## a-HfO<sub>2</sub>–B<sub>2</sub>O<sub>3</sub> (93.6 mol% HfO<sub>2</sub>, 6.4 mol% B<sub>2</sub>O<sub>3</sub>)
ML-r2SCAN with HSE06's shift results
remark: a learned potential made the glass; this method failed a lab check
estimated Tauc gap: 5.52 eV

## a-Si<sub>22</sub>S<sub>78</sub> (at.%)
ML-r2SCAN with HSE06's shift results
remark: a learned potential made the glass; this method failed a lab check
estimated Tauc gap: 2.90 eV

## a-(SnO<sub>2</sub>)<sub>0.616</sub>(Al<sub>2</sub>O<sub>3</sub>)<sub>0.182</sub>(In<sub>2</sub>O<sub>3</sub>)<sub>0.075</sub>(SiO<sub>2</sub>)<sub>0.126</sub>
ML-r2SCAN with HSE06's shift results
remark: a learned potential made the glass; this method failed a lab check
estimated Tauc gap: 2.96 eV

## amorphous B77Si19Ni4 oxide
ML-r2SCAN with HSE06's shift results
remark: a learned potential made the glass; this method failed a lab check
estimated Tauc gap: 6.81 eV

## a-Ga<sub>24</sub>Te<sub>39</sub>S<sub>37</sub> (at.%)
ML-r2SCAN with HSE06's shift results
remark: a learned potential made the glass; this method failed a lab check
estimated Tauc gap: 0.76 eV

## a-Ge<sub>39</sub>Si<sub>13</sub>Te<sub>48</sub> (at.%)
ML-r2SCAN with HSE06's shift results
remark: a learned potential made the glass; this method failed a lab check
estimated Tauc gap: 0.54 eV

## a-P<sub>0.78</sub>Al<sub>0.22</sub>O<sub>0.49</sub>N<sub>1.19</sub>
ML-r2SCAN with HSE06's shift results
remark: a learned potential made the glass; this method failed a lab check
estimated Tauc gap: 5.01 eV

## a-InGaWSnO$_{x}$ (In:Ga:W:Sn = 58:25:9:8)
ML-r2SCAN with HSE06's shift results
remark: a learned potential made the glass; this method failed a lab check
estimated Tauc gap: 2.92 eV

## amorphous Ca46Al43Si11 oxide
ML-r2SCAN with HSE06's shift results
remark: a learned potential made the glass; this method failed a lab check
estimated Tauc gap: 5.49 eV

## a-(ZnO)<sub>0.423</sub>(WO<sub>3</sub>)<sub>0.343</sub>(Y<sub>2</sub>O<sub>3</sub>)<sub>0.143</sub>(SnO<sub>2</sub>)<sub>0.091</sub>
ML-r2SCAN with HSE06's shift results
remark: a learned potential made the glass; this method failed a lab check
estimated Tauc gap: 4.11 eV

## amorphous Al38La32Zr30 oxide
ML-r2SCAN with HSE06's shift results
remark: a learned potential made the glass; this method failed a lab check
estimated Tauc gap: 5.47 eV

## a-B<sub>2</sub>O<sub>3</sub>–Sc<sub>2</sub>O<sub>3</sub> (53 mol% B<sub>2</sub>O<sub>3</sub>, 47 mol% Sc<sub>2</sub>O<sub>3</sub>)
ML-r2SCAN with HSE06's shift results
remark: a learned potential made the glass; this method failed a lab check
estimated Tauc gap: 6.01 eV

## a-(ZrO<sub>2</sub>)<sub>0.554</sub>(HfO<sub>2</sub>)<sub>0.421</sub>(La<sub>2</sub>O<sub>3</sub>)<sub>0.026</sub>
ML-r2SCAN with HSE06's shift results
remark: a learned potential made the glass; this method failed a lab check
estimated Tauc gap: 5.19 eV

## amorphous Fe39Ti33Hf28 oxynitride with 12% N
ML-r2SCAN with HSE06's shift results
remark: a learned potential made the glass; this method failed a lab check
estimated Tauc gap: 3.59 eV

## amorphous P42Te36Si22 oxide
ML-r2SCAN with HSE06's shift results
remark: a learned potential made the glass; this method failed a lab check
estimated Tauc gap: 3.94 eV

## a-MgO–ZnO (80 mol% MgO, 20 mol% ZnO)
ML-r2SCAN with HSE06's shift results
remark: a learned potential made the glass; this method failed a lab check
estimated Tauc gap: 3.46 eV

## amorphous Al59La24Hf17 oxide
ML-r2SCAN with HSE06's shift results
remark: a learned potential made the glass; this method failed a lab check
estimated Tauc gap: 5.95 eV

## a-(Al<sub>2</sub>O<sub>3</sub>)<sub>0.38</sub>(Nb<sub>2</sub>O<sub>5</sub>)<sub>0.248</sub>(SiO<sub>2</sub>)<sub>0.347</sub>(Ta<sub>2</sub>O<sub>5</sub>)<sub>0.025</sub>
ML-r2SCAN with HSE06's shift results
remark: a learned potential made the glass; this method failed a lab check
estimated Tauc gap: 4.52 eV

## a-Sb<sub>13</sub>Te<sub>22</sub>Se<sub>31</sub>S<sub>34</sub> (at.%)
ML-r2SCAN with HSE06's shift results
remark: a learned potential made the glass; this method failed a lab check
estimated Tauc gap: 0.97 eV

## a-Ge<sub>17</sub>Sb<sub>10</sub>S<sub>73</sub> (at.%)
ML-r2SCAN with HSE06's shift results
remark: a learned potential made the glass; this method failed a lab check
estimated Tauc gap: 2.27 eV

## a-(Al<sub>2</sub>O<sub>3</sub>)<sub>0.379</sub>(MgO)<sub>0.441</sub>(SiO<sub>2</sub>)<sub>0.179</sub>
ML-r2SCAN with HSE06's shift results
remark: a learned potential made the glass; this method failed a lab check
estimated Tauc gap: 5.32 eV

## a-Si<sub>0.85</sub>Ba<sub>0.1</sub>Zr<sub>0.05</sub>O<sub>0.91</sub>N<sub>0.66</sub>
ML-r2SCAN with HSE06's shift results
remark: a learned potential made the glass; this method failed a lab check
estimated Tauc gap: 4.19 eV

## amorphous Al44Sr28Hf28 oxynitride with 46% N
ML-r2SCAN with HSE06's shift results
remark: a learned potential made the glass; this method failed a lab check
estimated Tauc gap: 3.66 eV

## amorphous As8Ge8Se69S15
ML-r2SCAN with HSE06's shift results
remark: a learned potential made the glass; this method failed a lab check
estimated Tauc gap: 1.68 eV